At the ML model of a learned potential level, amorphous MgO-SiO2-Ta2O5 (28.3 mol% SiO2 and 4.7 mol% Ta2O5, balance MgO) shows a density (d) of 3.55 g/cm3.

According to ML-r²SCAN+rVV10, a (1 1 2) slab of GePbS3 (Pnma) (from the bulk band edges) has a valence band maximum below the vacuum level of 6.04 eV.

According to ML-PBEsol, Ca5C4 (I4/m) has a formation enthalpy of -0.06 eV atom⁻¹.

According to ML-r²SCAN, LaRuRhSi2 (F222) has a free-carrier plasma frequency of 3.57 eV.

At the ML-r²SCAN+rVV10 level, 1L-ZrSe2 on a VSe2 electrode shows an unrelaxed W_sep of 0.27 J/m².

At the ML-r²SCAN with HSE06 band edges level, a ZrSi/F-terminated diamond(110) stack (remark: this method failed a lab check) shows an electron injection barrier of 0.82 eV.

At the ML-r²SCAN level, a neutral Cu vacancy in TmCuAs2 (P4/nmm) (Cu-rich) shows an E_f of 0.36 eV.

At the ML-r²SCAN+rVV10 level, amorphous In80Al13Sn7 oxide (remark: a learned potential made the glass) shows an energy of formation ΔEf of -1.96 eV atom⁻¹.

At the ML-r²SCAN level, the (11-20) surface of Na4AlP4HO14 (R3m) shows a surface energy γ of 0.76 J/m².

According to ML-r²SCAN with HSE06's shift, amorphous Si0.62Y0.38OxNy (N/(N+O) = 0.22) (remark: a learned potential made the glass; this method failed a lab check) has an estimated Tauc gap of 5.07 eV.

At the ML-r²SCAN+U level, TiPtSiO5 (C2/c) shows a compression modulus of 160 GPa.

At the ML-HSE06 level, amorphous SrO-SiO2-Y2O3 (44.3 mol% SiO2 and 8.1 mol% Y2O3, balance SrO) (remark: a learned potential made the glass) shows an estimated bandgap with tail states of 5.25 eV.

According to ML-r²SCAN+rVV10 with HSE06 band edges, P-3c1 Mg4Nb2O9(0001) on P63/mmc LiNbO2(0001) has a VBO (Mg4Nb2O9 relative to LiNbO2) of -4.01 eV.

According to ML-r²SCAN, MgSb2O4 (P42/mbc) has a G-modulus of 24.0 GPa.

According to ML-r²SCAN, a (20-21) slab of LiBaGaF6 (P312) (from the bulk band edges) has a valence band maximum below the vacuum level of 9.09 eV.

At the ML-r²SCAN+rVV10 level, TaGa2FeTe2 (Pbca) shows an αV/3 at 300 K of 12.5 ppm/°C.

At the ML-r²SCAN level, the (10-10) surface of K2LiRhH6 (P-3m1) shows a surface energy γ of 0.22 J/m².

According to ML-r²SCAN with HSE06 band edges, an Ag3Sn/3C-SiC(110) stack (remark: this method failed a lab check) has an electron injection barrier of 0.60 eV.

At the ML-r²SCAN level, GdZn3As3 (P6_3/mmc) shows an effective hole mass of 0.36 m_e.

According to ML-r²SCAN, Sr3Zn9Ga2 (Immm) has a free-carrier plasma frequency of 4.30 eV.

At the ML-r²SCAN with HSE06 band edges level, N on Fe's site in ScFe7N8 (Cm) (in the growth that favours it most) (remark: further charges may be stable) shows a formation energy ΔEf with the Fermi level at the center of the bandgap of 4.74 eV.

According to ML-r²SCAN, a (1 0 2) slab of CdGeP2 (I-42d) (from the bulk band edges) has a valence band maximum below the vacuum level of 5.32 eV.

At the ML-HSE06 level, Al6P2HS2Br (P2_1/m) shows an estimated bandgap of 2.12 eV.

According to ML-r²SCAN, a (10-14) slab of AgScTe2 (R-3m) has a surface energy γ of 0.27 J/m².

At the ML-G0W0 with spin-orbit coupling level, MnFeS3 (P2_1/m) shows an estimated bandgap of 0.52 eV.

According to ML-PBEsol, YMn2Fe6O11 (P-1) has a G-modulus of 58 GPa.

At the ML-r²SCAN level, MnNiRuGa (F-43m) shows a compression modulus of 194 GPa.

According to ML-r²SCAN+rVV10, C14H14Cl2N2O4Zn (C2/c) has an estimated bandgap of 3.19 eV.

At the ML-r²SCAN+D3 level, amorphous Ga25Ge19Se56 (remark: a learned potential made the glass) shows a per-atom formation energy of -0.41 eV atom⁻¹.

According to ML-r²SCAN+rVV10, amorphous Sb16Ag23Ge23Se38 (remark: a learned potential made the glass) has an energy of formation ΔEf of -0.05 eV atom⁻¹.

At the ML-r²SCAN level, Sc4U6Co13Si18 (Pca2_1) shows a G-modulus of 97 GPa.

At the ML-r²SCAN level, BiY6S4 (Cmcm) shows a formation enthalpy of -1.85 eV atom⁻¹.